Surrogate-model predictions

Q: What does surrogate HSE06 hybrid DFT give for Zr on Al's site next to interstitial vanadium (V, which isn't a vacancy) in θ-Al2O3 (C2/m)?
A: The pairing energy (energy released on pairing) for Zr_{Al}⁺ + vanadium_{i}²⁺ -> (Zr_{Al}–vanadium_{i})³⁺ is -1.02 eV.

Task: estimate the ML-estimated HSE06 hybrid DFT result for the V_{Si}-Li_{i} complex in beta-trisilicon tetranitride.
Answer: pairing energy (energy released on pairing) for V_{Si}⁻ + Li_{i}⁺ -> (V_{Si}–Li_{i})⁰ 2.26 eV